These calculated values have been blurred a little, so none is exact

* monoclinic zirconia, complex of C at the O position and the F interstitial (C_O–F_i): approximate HSE06 (remark: C_O–F_i(+3) can rearrange into a lower defect; C_O–F_i can rearrange into a lower defect; the host may rearrange around C_O(+4); F_i can rearrange into a lower defect) Eb (positive = bound) for C_O•••• + F_i′ → (C_O-F_i)••• 2.64 eV
* HfO2 (Pca21), Al on Hf's site next to Ti on Hf's site: approximate HSE06 Eb (positive = bound) for Al_Hf× + Ti_Hf× → (Al_Hf-Ti_Hf)× 0.21 eV
* beta-gallium oxide (C2/m, no. 12), complex of In at the Ga position and Zn at the Ga position (InGa–ZnGa): approximate HSE06 Eb (positive = bound) for EF = Ev + Eg/2 0.08 eV
* α-alumina, complex of C at the Al position and Y at the Al position (CAl–YAl): approximate HSE06 (remark: C_Al–Y_Al(-4) has rearranged away from the named sites; the host may rearrange around C_Al–Y_Al(-4); C_Al–Y_Al(-5) can rearrange into a lower defect; C_Al–Y_Al(-5) has rearranged away from the named sites; the host may rearrange around C_Al–Y_Al(-5); C_Al–Y_Al(-5) may not be converged) charge-state transition level (−4/−5) referenced to the VBM 6.99 eV
* gallium nitride, Ta hopping between interstitial positions, q=+3: approximate r2SCAN (remark: In r2SCAN a form with the displaced host atom further from the guest, or the host further rearranged, lies up to 0.2 eV below the lowest compact form) ΔEm for migration in the (0 0 1) plane 1.48 eV
* alpha-tin monoxide, complex of Y at the Sn position and a missing O atom (YSn–VO): approximate HSE06 (remark: Y_Sn–v_O(+1) has rearranged away from the named sites) Eb (positive = bound) for neutral defects 0.11 eV
* silicon, complex of substitutional Al and substitutional In (AlSi–InSi): approximate HSE06 Eb (positive = bound) for Al_Si′ + In_Si× + h⁺ → (Al_Si-In_Si)× 1.21 eV
* HfZrO4 (Pc), Y on Zr's site next to interstitial H, an ordered alloy: approximate HSE06 Eb (positive = bound) for Y_Zr× + H_i• → (Y_Zr-H_i)• 0.29 eV
* 4H-SiC (P63mc), Cl on C's site next to N on C's site: approximate HSE06 charge-state transition level (+3/+2) referenced to the VBM 1.14 eV